# Learned estimates of DFT results for possibly hypothetical materials (not first-principles results)

With an ML model of the study of adsorption in HSE06+D4 (starting from r²SCAN+rVV10's structures), we obtain for a (100) slab of O2 Se1 in P42/mnm an adsorption energy of O by HSE06+D4 of 3.50 eV.

Calculations on a (100) slab of Pd4 Rh1 Zn5 in P4/mmm with ML-RPBE yield an adsorption energy of N by RPBE of 1.03 eV.

Calculations on the (011) surface of SrPb6Cu2S8 in C222 with an ML model of the study of adsorption in HSE06+D4 (starting from r²SCAN's structures) yield an adsorption energy of S by HSE06+D4 of 0.31 eV.

Calculations on the (010) surface of KSbS2 in P-1 with an ML model of the study of adsorption in HSE06+D4 (starting from r²SCAN's structures) yield an adsorption energy of NH3 by HSE06+D4 of -0.59 eV.

With ML-RPBE, we obtain for a (111) slab of As3 Rb2 in Fmmm an adsorption energy of O by RPBE of 0.67 eV.

With ML-RPBE, we obtain for a (104) slab of Ca1 Cu5 Y4 in P4/mmm an adsorption energy of C by RPBE of 1.96 eV.

With ML-r2SCAN, we obtain for the (21-30) surface of CaLa2Ga6 in P6/mmm an adsorption energy of NH3 by r2SCAN of -0.91 eV.

Calculations on a (0001) slab of Ir3 O1 Si2 in P6/mmm with ML-RPBE yield an adsorption energy of H by RPBE of -0.62 eV.

Calculations on a (102) slab of Be1 Te2 Zn1 in I-42d with an ML model of the study of adsorption in HSE06 (starting from r²SCAN's structures) yield an adsorption energy of H by HSE06 of 1.40 eV.

Calculations on a (01-11) slab of Ge1 Nb2 Zr1 in P-3m1 with ML-RPBE yield an adsorption energy of O by RPBE of -2.61 eV.

With ML-r2SCAN, we obtain for the (010) surface of Nb3TaN2 in Cmcm an adsorption energy of OH by r2SCAN of -2.11 eV.

With an ML model of the study of adsorption in HSE06 (starting from r²SCAN's structures), we obtain for a (0001) slab of Ca1 N3 Ni1 Sc3 Si1 in R-3m an adsorption energy of F by HSE06 of -2.32 eV.